Cu6HfRh5 (Cmmm) by ML-r2SCAN → plasmonic figure of merit −ε′/ε″ at 633 nm 0.25
La3Mg3Co2Pt (P3m1) by ML-r2SCAN → plasmonic figure of merit −ε′/ε″ at 633 nm 0.25
N17Ti13Zr3 (I4/m) by ML-r2SCAN → plasmonic figure of merit −ε′/ε″ at 633 nm 1.92
Cu5Ni5Pt6Si3Sn (Immm) by ML-r2SCAN → plasmonic figure of merit −ε′/ε″ at 633 nm 0.31